Machine-learning estimates, not calculations

At the ML-DFT-HSE06 level, the Mg_B-Hf_B complex in cubic BAs shows a binding energy Eb for EF at the CBM (isolated defects minus complex) of 0.41 eV.
According to ML-predicted DFT-r2SCAN, Ru_i migration in InP (space group F-43m) (zinc-blende, net charge +4) has a migration barrier of 1.82 eV.
According to estimated DFT-HSE06, the Li_i-V_O complex in monoclinic HfO2 (space group P21/c) (remark: shallow levels aren't counted) has an E(0/-) - E_VBM of 5.16 eV.
At the surrogate DFT-HSE06 level, vanadium (V, which isn't a vacancy) on Si's site next to interstitial O in zinc-blende SiGe (space group F-43m) (an ordered alloy) shows a binding energy Eb for (vanadium_Si–O_i)[+] formed from vanadium_Si[+] + O_i[0] (isolated defects minus complex) of 0.49 eV.
At the ML-estimated DFT-HSE06 level, the Re_W-Al_W complex in 2H-WSe2 shows a binding energy Eb for (Al_W–Re_W)[2-] formed from Al_W[3-] + Re_W[+] (isolated defects minus complex) of 1.18 eV.
According to ML-estimated DFT-HSE06, the N_O-Mg_Sn complex in rutile SnO2 (space group P42/mnm) has a binding energy Eb for neutral defects (isolated defects minus complex) of 1.71 eV.
According to surrogate DFT-HSE06, the Li_Sc-Ga_Sc complex in cubic Sc2O3 (space group Ia-3) has a binding energy Eb for EF at the CBM (isolated defects minus complex) of -0.68 eV.
At the ML-DFT-HSE06 level, the Zr_Si-F_C complex in beta-SiC (remark: shallow levels aren't counted) shows an E(2+/+) - E_VBM of 0.86 eV.
At the ML-predicted DFT-r2SCAN level, C migration by the vacancy mechanism in Co (space group P63/mmc) (hcp, on Co's site, paired with a vacancy of Co) shows a migration barrier of 1 eV.
According to estimated DFT-HSE06, the Sc_Ga-Ge_Ga complex in zinc-blende GaAs (space group F-43m) has a binding energy Eb for (Ge_Ga–Sc_Ga)[+] formed from Ge_Ga[+] + Sc_Ga[0] (isolated defects minus complex) of 0.01 eV.
At the estimated DFT-HSE06 level, Pd_i migration in Al2O3 (space group R-3c) (corundum, singly positive) shows a migration barrier of 1.94 eV.
At the estimated DFT-HSE06 level, Ti on Zr's site next to interstitial Na in monoclinic ZrO2 (space group P21/c) shows a binding energy Eb for Fermi level at the host's own trapped hole's level (isolated defects minus complex) of 0.22 eV.
According to ML-predicted DFT-HSE06, the Cu_i-Fe_Zn complex in zinc-blende ZnSe has a binding energy Eb for (Fe_Zn–Cu_i)[-] formed from Fe_Zn[0] + Cu_i[-] (isolated defects minus complex) of 0.3 eV.
According to ML-DFT-HSE06, the Be_i-Na_Ga complex in wurtzite GaN (remark: shallow levels aren't counted) has an E(+/0) - E_VBM of 0.41 eV.
At the ML-predicted DFT-HSE06 level, the Li_i-Sc_Si complex in low quartz (SiO2) shows a binding energy Eb for neutral defects (isolated defects minus complex) of 7.43 eV.
According to ML-estimated DFT-r2SCAN, B migration by the interstitial mechanism in ZnO (space group P63mc) (wurtzite, charge -1) has a migration barrier of 1.29 eV.
At the ML-DFT-HSE06 level, the Na_i-Fe_i complex in c-Si shows a binding energy Eb for (Fe_i–Na_i)[2+] formed from Fe_i[+] + Na_i[+] (isolated defects minus complex) of -0.25 eV.
According to ML-estimated DFT-HSE06, the Sn_In-Hf_In complex in bixbyite In2O3 (space group Ia-3) has a binding energy Eb for neutral defects (isolated defects minus complex) of -0.34 eV.
At the surrogate DFT-HSE06 level, Se on O's site next to Si on Ge's site in rutile GeO2 (space group P42/mnm) (remark: shallow levels aren't counted) shows an E(+/0) - E_VBM of 1.08 eV.
According to surrogate DFT-HSE06, the Li_i-Zn_Si complex in zircon (ZrSiO4) has a binding energy Eb for neutral defects (isolated defects minus complex) of 5.73 eV.
At the ML-DFT-HSE06 level, the V_Ga-Na_Ga complex in cubic GaSb shows a binding energy Eb for (Na_Ga–V_Ga)[3-] formed from Na_Ga[2-] + V_Ga[-] (isolated defects minus complex) of 0.19 eV.
At the surrogate DFT-HSE06 level, Sn migration by the interstitial mechanism in Y3Al5O12 (space group Ia-3d) (garnet, charge +4) shows a migration barrier of 1.61 eV.
At the surrogate DFT-HSE06 level, In_i migration in Ga2O3 (space group C2/m) (β-phase, singly positive) shows a migration barrier of 0.85 eV.
According to estimated DFT-HSE06, C on N's site next to interstitial N in wurtzite AlN (space group P63mc) has a binding energy Eb for EF at midgap (isolated defects minus complex) of 1.55 eV.